Properties predicted by machine learning for known or invented materials.

| compound | space group | case | functional | remark | result |
|---|---|---|---|---|---|
| BiUNb2S6 | P6322 | temperature: 300 | ML-DFT (r2SCAN) | - | mean lattice thermal conductivity with one isotope of each element at 300 K by the Boltzmann equation in r2SCAN 4.7 W/(m K) |
| Pnma CaH₂(001)/R3̄m KLuS₂(0001) heterostructure | - | - | ML-r²SCAN+rVV10 with HSE06 band edges | - | valence offset (film less substrate) -1.92 eV |
| Fm3̄m PrN(100)/F4̄3m SiC(111)B heterostructure | - | - | ML-r²SCAN+rVV10 with HSE06 band edges | 4f levels left out | valence offset (film less substrate) 0.39 eV |
| ZnRuSe4 | P2/c | at 300 K | ML-DFT (r2SCAN) | - | isotopically pure lattice thermal conductivity 3.6 W/(m K) |
| BaRhSn₄ | Cmcm | - | ML-r²SCAN+rVV10 | - | plasma frequency 4.05 eV |
| Be5SeS4 | Cm | - | ML-r²SCAN+rVV10 | - | hole mass 0.70 m_e |
| glassy HfAlLuON (21.2 at.% Hf, 12.5 at.% Al, 2.9 at.% Lu, 58.9 at.% O and 4.4 at.% N) | - | - | ML-DFT (r2SCAN) | a learned potential made the glass | static dielectric constant 16.0 |
| LiIn₂AlAs₂Se₂ | P4̄m2 | - | ML-r²SCAN+rVV10 | - | formation energy -0.75 eV/atom |
| Na₄Be₃Zn₃Cd₃S₁₁ | R3̄m | neutral sulfur vacancy, S-rich limit | ML-DFT (r2SCAN) | - | formation energy 2.75 eV |
| ThZr₃S₈ | P3̄m1 | - | ML-DFT (r2SCAN) | - | mean linear thermal expansion at 300 K 12.9 ppm/K |
| F-43m ZnSe(110) on P21/c Sr2B2O5(001) | - | - | ML-r²SCAN+rVV10 with HSE06 band edges | - | valence offset (film less substrate) 2.39 eV |
| MgAg deposited on InAlP₂(001) | - | - | ML-r²SCAN with HSE06 band edges | this method failed a lab check | electron barrier 1.03 eV |
| Ccce AuSn₄(010)/I4̄2m Cu₂ZnSiTe₄(001) Schottky contact | - | - | ML-r²SCAN+rVV10 with HSE06 band edges | this method failed a lab check | electron barrier 0.41 eV |
| ZnTe/AlAs0.8125Sb0.1875 on In0.25Ga0.75As(001) | - | - | ML-HSE06 + spin-orbit coupling | this method failed a lab check | hole barrier from the first layer into the second 0.44 eV |
| Ti₅Ge₃ deposited on c-BN(110) | - | - | ML-DFT (r2SCAN) | - | interface energy 2.93 J/m² |
| P6₃/mmc MoS₂(0001)/P4/nmm NdSF(001) stack | - | - | ML-r²SCAN+rVV10 | this method failed a lab check | work of separation 0.32 J/m² |